1. amorphous W46Al38Ni10Ti6: ML-DFT (r2SCAN) (remark: a learned potential made the glass) density 11.33 g/cm³
2. C15H17F2NO2 in P21: ML-r²SCAN+rVV10 hole mass 12.3 m_e
3. CrVMo2O6 in R3: ML-HSE06, on the structure from r²SCAN+U electronic permittivity in HSE06 6.14
4. C2/c Ta2O5(100) on P63mc GaN(11-20): ML-r²SCAN+rVV10 with HSE06 band edges valence offset (film less substrate) -1.31 eV